# Surrogate-model predictions for real and hypothetical materials (not calculations)

According to ML-r²SCAN+rVV10 with HSE06 band edges, Fm-3m Cu(111) on Pnma ThS2(001) (remark: this method failed a lab check) has an electron barrier height of 0.13 eV. At the ML-r²SCAN+rVV10 level, Cu4ZrSe4 (P-43m) (temperature: 300) shows an isotope-pure κph at T = 300 K, averaged over directions (BTE, r2SCAN) of 2.47 W/(m K). At the ML-HSE level, the point defect V_{Cu} in BeCu2GeS4 (No. 82) (remark: further charges may be stable) shows a (0/-1) charge transition level above the VBM of 0.09 eV. According to ML-r²SCAN+rVV10, the HfN(100)/Si(110) interface, lattice match 2 (remark: this method failed a lab check) has a work of separation of 2.25 J/m^2. At the ML-r²SCAN level, In dissolved in Cu at 900 K shows a GB segregation free energy of -0.54 eV. At the ML-r²SCAN level, Sn2ZnPt9 (No. 123) shows a bulk modulus K of 228 GPa. According to ML-r²SCAN, Al3CrC3 (No. 160) has a G of 78 GPa. According to ML-r²SCAN with HSE06's shift, glassy Na0.73Si0.21B0.06O0.543N0.222 (remark: a learned potential made the glass; this method failed a lab check) has an estimated optical band gap (Tauc) of 3.42 eV. At the ML-r²SCAN level, Bi2Ag2Mg2P2O11 (No. 63) shows an effective mass of electrons of 0.70 m_e. According to ML-r²SCAN, Cr dissolved in Au at 650 K has a GB segregation free energy of -0.10 eV. At the ML-r²SCAN level, a-SiO2/a-HfO2 (oxide layer: 50% Ta + 50% Tm) (remark: a learned potential made the glass; this method failed a lab check; the HfO2 is largely crystalline) shows a gate threshold voltage shift of -0.083 V. According to ML-r²SCAN+rVV10, amorphous Si48Co26Nb26 oxynitride with 21% N (remark: a learned potential made the glass) has a ΔE_form of -2.30 eV atom⁻¹.